Approximate values from a learned model for materials that may not exist (not calculations):

F2Ge2O3 [C2/c] / ML-DFT-r2SCAN / electron effective mass: 0.36 m_e
1L-ZrS3 contacted by TiN(100) / ML-r2SCAN+rVV10 / unrelaxed work of separation: 1.31 J/m²
LaMoO3(01-12) surface [R-3c] / ML-DFT-r2SCAN / ionization potential: 3.12 eV
B3 AlSb(100)/β-ZrMo2O8(001) interface / ML-r2SCAN+rVV10 (remark: this method failed a lab check) / work of separation: 1.16 J/m²